Neural-network predictions for materials that may not exist (not simulated directly).

Within ML-r2SCAN+U, CaCdO$_{7}$SbV (space group C2/m) (remark: without LO-TO splitting) is found to have a top zone-centre optical mode of 856 cm⁻¹.
Within ML-r²SCAN, As$_{9}$K$_{2}$P$_{6}$Si$_{3}$ (space group Cmme) is found to have an electronic part of the relative permittivity at the r²SCAN level of 6.89.